Q: What does ML-DFT-r2SCAN give for a (010) slab of HgZnPd<sub>4</sub>Sr [Cmmm]?
A: The surface energy per unit area is 0.97 J/m².

Q: What does ML-DFT-r2SCAN give for a (112) slab of Zn<sub>3</sub>Mn<sub>6</sub>TiO<sub>12</sub> [P4/nmm]?
A: The surface energy per unit area is 1.15 J/m².

Task: estimate the ML-r2SCAN+rVV10 result for Er4PdTe3(201) [Cmmm].
Answer: surface energy per unit area 0.77 J/m²

Q: What does ML-DFT-r2SCAN give for a (10-1) slab of Zn<sub>11</sub>CaGe [C2/m]?
A: The surface energy per unit area is 0.85 J/m².

Q: What does ML-r2SCAN+rVV10 give for a (210) slab of Ti<sub>3</sub>CaN<sub>4</sub> [Pm-3m]?
A: The surface energy per unit area is 1.38 J/m².

Task: estimate the ML-r2SCAN+rVV10 result for a (100) slab of Bi<sub>3</sub>Zn<sub>11</sub>LiKSb [P1].
Answer: surface energy per unit area 0.55 J/m²

Task: estimate the ML-DFT-r2SCAN result for a (20-21) slab of Ti<sub>6</sub>CSe<sub>2</sub> [P-62m].
Answer: surface energy per unit area 1.59 J/m²

Task: estimate the ML-r2SCAN+rVV10 result for the (10-11) surface of CuNb6Te3S5 [P-6].
Answer: surface energy per unit area 1.03 J/m²

Q: What does ML-r2SCAN+rVV10 give for the (10-10) surface of AgMgSnSe4 [P-3m1]?
A: The surface energy per unit area is 0.41 J/m².

Task: estimate the ML-DFT-r2SCAN result for a (10-13) slab of K<sub>3</sub>Ge<sub>5</sub>SbO<sub>14</sub> [P321].
Answer: surface energy per unit area 1.07 J/m²

Task: estimate the ML-DFT-r2SCAN result for a (102) slab of Ga<sub>16</sub>Ag<sub>15</sub>KSe<sub>24</sub>S<sub>8</sub> [P1].
Answer: surface energy per unit area 0.38 J/m²

Task: estimate the ML-DFT-r2SCAN result for the (100) surface of V12GaFe11Cu2Ru3 [P21/m].
Answer: surface energy per unit area 2.48 J/m²

Task: estimate the ML-DFT-r2SCAN result for a (311) slab of RhNi<sub>2</sub> [Fd-3m].
Answer: surface energy per unit area 2.38 J/m²

Task: estimate the ML-DFT-r2SCAN result for a (110) slab of Sn<sub>3</sub>BaS<sub>4</sub> [Pm].
Answer: surface energy per unit area 0.33 J/m²

Q: What does ML-DFT-r2SCAN give for a (01-18) slab of Sc<sub>3</sub>Li<sub>6</sub>Sr<sub>3</sub>B<sub>8</sub>O<sub>20</sub> [R-3]?
A: The surface energy per unit area is 0.78 J/m².

Q: What does ML-DFT-r2SCAN give for the (010) surface of Ca2Zn3Ga [Cm]?
A: The surface energy per unit area is 1.04 J/m².